Surrogate-model predictions

Calculations on the Ga interstitial adjacent to the Cu_Ga substitutional defect in β-Ga2O3 with surrogate HSE06 yield a binding energy of the complex formed via Cu_Ga(-1) + Ga_i(+3) → Cu_Ga–Ga_i(+2) of 2.5 eV.
With surrogate HSE06, we obtain for the nearest-neighbour configuration of the Zr_Y substitutional defect and the Ni interstitial in cubic Y2O3 (space group Ia-3) a binding energy for all-neutral constituents of 0.5 eV.